Within ML-r2SCAN+rVV10, C6H12ClNO3 (P21) is found to have a volumetric mass density of 1.5 g/cm^3.